At the ML-r2SCAN level, Cd in Pd at 700 K shows a grain-boundary segregation free energy ΔG_seg of -0.1 eV.
According to ML-r2SCAN, the Pt(In) alloy at 500 K has a grain-boundary segregation free energy ΔG_seg of -0.2 eV.